# Values estimated by a neural network for materials that may not exist (not first-principles results)

Within ML-r2SCAN+rVV10, a-C86H14 (ρ = 2.819 g/cm³) (remark: a learned potential made the glass) is found to have a tensile modulus of 568 GPa.
a-Te81Sb16Sn3 was studied in ML-r2SCAN+rVV10 (remark: a learned potential made the glass), where its tensile modulus equals 21 GPa.